cubic Al5 Bi3 O12 (Ia-3d), Si at the Al position / ML-HSE06 (remark: further charges may be stable) / ε(+/0) − Ev 4.01 eV